ML-r2SCAN meta-GGA predicts that LuCrO4F (C2/m) has an electron mass (along c) of 1.76 m_e. ML-r²SCAN+rVV10 predicts that CaLaAsTe (R3m) has an electron mass (along c) of 0.37 m_e. ML-r²SCAN+rVV10 predicts that K4NbTe3Pb6I17 (P1) has an electron mass (along c) of 2.14 m_e. ML-r²SCAN+rVV10 predicts that NaMnCd4I9Br (Ama2) has an electron mass (along c) of 0.60 m_e. ML-r2SCAN meta-GGA predicts that Ca₃AlAs₃ (calcium aluminum arsenide) (Pnma) has an electron mass (along c) of 1.00 m_e. ML-r²SCAN+rVV10 gives NaSr₂SbO (P4/mmm) an electron mass (along c) of 0.221 m_e. ML-r2SCAN meta-GGA gives BaMgCl2F2 (P4/nmm) an electron mass (along c) of 0.93 m_e. ML-r²SCAN+rVV10 predicts that BaSrMgSbP (Cmc2₁) has an electron mass (along c) of 0.70 m_e. ML-r²SCAN+U predicts that Sc(BF₄)F (C2/c) has an electron mass (along c) of 3.1 m_e. ML-r2SCAN meta-GGA gives BaCaGdNbO₆ (P222) an electron mass (along c) of 1.92 m_e. ML-r²SCAN+rVV10 predicts that YEr3H4N4Cl4 (C2/m) has an electron mass (along c) of 1.91 m_e. ML-r2SCAN meta-GGA predicts that Cs3Ba2Al3Co3F26 (Imma) has an electron mass (along c) of 24.8 m_e.